Machine-learned estimates follow: all values approximate what the named method would give, and none is a calculation or measurement. Some random noise has been added.

Turning to a substitutional Fe dopant adjacent to a substitutional Mg dopant (Fe_Si–Mg_Si) in Si-I, the surrogate hybrid DFT (HSE06) pair binding energy (positive means attraction) for neutral defects amounts to 1.2 eV.
For a substitutional Ba dopant adjacent to a substitutional Ga dopant (BaSi–GaSi) in silicon, the surrogate hybrid DFT (HSE06) E_bind for neutral pair from neutral constituents (positive means attraction) is 0.96 eV.
For the pairing energy for neutral pair from neutral constituents (positive if bound) of a vanadium-for-Ge substitution next to interstitial C in zinc-blende Si₀.₅Ge₀.₅ (F4̄3m, compositionally ordered alloy), surrogate hybrid DFT (HSE06) yields about 2.6 eV.
In surrogate hybrid DFT (HSE06), the incremental interstitial binding energy associated with the vacancy-dopant cluster In2V in diamond-cubic Ge (Fd-3m, cubic) after capturing Au at an interstitial site (remark: all defects neutral) is 3.7 eV.
We consider Mo at an interstitial site neighboring W at an interstitial site in Si-I, for which the surrogate hybrid DFT (HSE06) binding energy (positive if they attract) (between neutral defects) is 1.1 eV.
Within the surrogate hybrid DFT (HSE06) approximation, the binding energy (positive if they attract) (between neutral defects) for a pair made of a Br-for-Ge substitution and the Zr interstitial in zincblende Si0.5Ge0.5 (chemically ordered alloy) takes the value about 2.6 eV.
Applied to the Pd interstitial adjacent to Mo on a lattice site in Si, surrogate hybrid DFT (HSE06) gives the binding energy (positive if they attract) (between neutral defects) as 2.45 eV.
If you need the total complex binding energy (summed formation energies of the neutral constituents minus that of the neutral cluster) for the vacancy-centred BBe3V cluster in diamond cubic elemental silicon, surrogate hybrid DFT (HSE06) gives 4.8 eV.
